Neural-network predictions for possibly hypothetical materials:

We ran ML-DFT-r2SCAN on AgPb4(PO4)6 (P-1) and found that its lattice vibrational free energy at 298 K is 55 meV/atom.

When TmNbO4 (P2/c) is calculated with ML-DFT-r2SCAN, the lattice vibrational free energy at 298 K is 41 meV/atom.

When MgZn4(PO4)3F (P63) is calculated with ML-DFT-r2SCAN, the lattice vibrational free energy at 298 K is 59 meV/atom.

We ran ML-DFT-r2SCAN on Ra6HfTe2Au2O15 (P31c) and found that its lattice vibrational free energy at 298 K is 0 meV/atom.

We ran ML-DFT-r2SCAN on SrCa2Hg6As6 (P21) and found that its lattice vibrational free energy at 298 K is -68 meV/atom.

We ran ML-DFT-r2SCAN on Ba3InPtRuO9 (C2/m) and found that its lattice vibrational free energy at 298 K is 16 meV/atom.

When AgYS2 (R-3m) is calculated with ML-DFT-r2SCAN, the lattice vibrational free energy at 298 K is -33 meV/atom.

We ran ML-DFT-r2SCAN on Zn3Co3Si2 (Pm) and found that its lattice vibrational free energy at 298 K is -1 meV/atom.

We ran ML-DFT-r2SCAN on Cu2ScSiSe2S2 (C2) and found that its lattice vibrational free energy at 298 K is -14 meV/atom.

When MgMnZnAg3O6 (C2/m) is calculated with ML-DFT-r2SCAN, the lattice vibrational free energy at 298 K is 26 meV/atom.

We ran ML-DFT-r2SCAN on ScNbO4 (Pnc2) and found that its lattice vibrational free energy at 298 K is 49 meV/atom.

When ScSrOS (P4/nmm) is calculated with ML-DFT-r2SCAN, the lattice vibrational free energy at 298 K is 4 meV/atom.